Estimated by a model fitted to DFT

Compound, Method, Remark, Interfacial work of separation [J/m^2]
rhombohedral KDyS2(10-14) covered by cubic FeRh(100), estimated r²SCAN+rVV10, this method failed a lab check: work of separation, 1.82
trigonal La2O2S(01-11) covered by cubic Na(100), estimated r²SCAN+rVV10, this method failed a lab check: work of separation, 0.38
cubic LiBr(100) covered by tetragonal NdOBr(001), estimated r²SCAN+rVV10, -, 0.35
Pm-3m LaCd(111) on Fm-3m Pt(111), estimated r²SCAN+rVV10, -, 3.87
Fd-3m Ti2C(100) on I-42m Cu2ZnSiTe4(001), estimated r²SCAN+rVV10, this method failed a lab check: work of separation, 1.73
cubic TiC(100) covered by orthorhombic Cu2GeTe3(010), estimated r²SCAN+rVV10, -, 1.02
orthorhombic GeS(100) covered by orthorhombic Mg2PN3(100), estimated r²SCAN+rVV10, -, 0.88
monoclinic Gd3BiO3(20-1) covered by TaN(10-10) (P-6m2), estimated r²SCAN+rVV10, this method failed a lab check: work of separation, 1.7
cubic La2Sn2O7(100) covered by orthorhombic NaMgF3(101), estimated r²SCAN+rVV10, -, 0.94
cubic Mo3Si(110) covered by cubic Ti3AlN(100), estimated r²SCAN+rVV10, -, 3.93
tetragonal PbClF(001) covered by cubic ScNiSb(100), estimated r²SCAN+rVV10, -, 1.12
P63/mmc C(0001) on Cmcm CrB(010), estimated r²SCAN+rVV10, -, 1.44